# Properties predicted by machine learning (not calculations)

With ML-DFT-HSE06, we obtain for rhombohedral lithium hexachloroiridate(IV) (Li2IrCl6) (space group R-3, rhombohedral) a predicted band gap with SOC of 1.12 eV.
Calculations on monoclinic C4H6O7Mg (space group P21, monoclinic) with ML-DFT-r2SCAN yield a r2SCAN band gap without spin-orbit coupling of 5.03 eV.
Calculations on monoclinic MgZr3Ru7Rh4 intermetallic (space group P2/m, monoclinic) with ML-DFT-r2SCAN yield an absorptive part of the interband relative permittivity at 3 eV of 22.0.
Calculations on CaGeO2 (space group Imma) with ML-r²SCAN shifted to the HSE06 gap yield a predicted offset of the absorption onset above the band gap of 0.120 eV.
With ML-DFT-r2SCAN, we obtain for monoclinic titanium tantalum carbide (Ti3TaC) (space group C2/m, monoclinic) a ρ of 7.45 g/cc.
With ML-r²SCAN and r²SCAN+rVV10, we obtain for orthorhombic strontium lanthanum gold selenide (SrLaAuSe3) (space group Pnma, orthorhombic) a highest infrared-active longitudinal optical mode frequency of 198 cm⁻¹.
Calculations on hexagonal ThZr4GeO2 (space group P-6m2, hexagonal) with ML-DFT-r2SCAN yield a B/G ratio of 2.19.
Calculations on Yb2Pt6Mn13 (space group C2/m) with ML-DFT-r2SCAN yield a perceptual lightness L* of 77.9.
With ML-r²SCAN+U and HSE06, we obtain for ScCrO4 (space group I4122) a piezoelectric voltage constant g33 maximized over crystal orientation of 0 mV m/N.
Calculations on MoNb5C6 (space group C2/m) with ML-DFT-r2SCAN yield an absorptive part of the interband relative permittivity at 0.5 eV of 62.
With ML-DFT-r2SCAN, we obtain for Mn7Cu (space group P4/mmm) a B/G ratio of 1.58.
With ML-r²SCAN+rVV10, we obtain for GaHfTe4 (space group P2/m) a magnetic moment of 0.000 μB/atom.
With ML-DFT-r2SCAN, we obtain for K2Ca3O4 (space group C2/c) a h⁺ polaron eff. mass of 15.6 mₑ.
Calculations on tetragonal Sr4Au3Al intermetallic (space group I4/m, tetragonal) with ML-DFT-r2SCAN yield an atomic volume of 30.3 Å^3/atom.
With ML-r²SCAN+rVV10, we obtain for tetragonal sodium iridium nitride (Na2IrN) (space group P4/mmm, tetragonal) an elastic stiffness C44 of 16.1 GPa.
With ML-DFT-r2SCAN, we obtain for Sc3Ga5O12 (space group Ia-3d) a specific heat capacity at constant volume cV (T = 298 K) of 0.557 kJ/(kg K).